Output of a DFT surrogate for possibly hypothetical materials (not simulated directly):

## Ag6HgS4 (space group P42/nmc)
ML-r2SCAN + SOC results
valence spin splitting coefficient α: 0.0000 eV Å

## C26Cl22K2F14O4Ir2 (space group P-1)
ML-r2SCAN + SOC results
valence spin splitting coefficient α: 0.0000 eV Å

## tetragonal GdLa3O4Br4 (space group P4mm)
ML-r2SCAN + SOC results
valence spin splitting coefficient α: 0.0971 eV Å

## cubic UCeFr2S6 (space group Fm-3m)
ML-r2SCAN + SOC results
valence spin splitting coefficient α: 0.0000 eV Å

## Ca3TiGe2O9 (space group P-3m1)
ML-r2SCAN + SOC results
valence spin splitting coefficient α: 0.0000 eV Å

## Na6SrCa2Ta6O21 (space group P21/m)
ML-r2SCAN + SOC results
valence spin splitting coefficient α: 0.0000 eV Å

## KNaTaVO6 (space group C2/c)
ML-r2SCAN + SOC results
valence spin splitting coefficient α: 0.0000 eV Å

## monoclinic Sc2Mn2S5 (space group P2_1)
ML-r2SCAN + SOC results
valence spin splitting coefficient α: 0.0597 eV Å

## Pr2PtO4 (space group Cmce)
ML-r2SCAN + SOC results
valence spin splitting coefficient α: 0.0000 eV Å

## monoclinic AsInS (space group C2/m)
ML-r2SCAN + SOC results
valence spin splitting coefficient α: 0.0000 eV Å

## tetragonal Zr2SrBaO6 (space group P4/mmm)
ML-r2SCAN + SOC results
valence spin splitting coefficient α: 0.0000 eV Å

## triclinic C14H14N2Se3 (space group P-1)
ML-r2SCAN + SOC results
valence spin splitting coefficient α: 0.0000 eV Å